# Machine-learning estimates for possibly hypothetical materials (not calculations)

We ran ML-hybrid DFT (HSE06) on a (1 0 0)-oriented surface of InIrSe3 (C2/m, #12) (from the bulk band edges) and found that its E_vac − E_VBM is 5.43 eV.

We ran ML-DFT (r2SCAN) on a (0 1 1)-oriented surface of SiZrO4 (P2_1, #4) (from the bulk band edges) and found that its E_vac − E_VBM is 7.37 eV.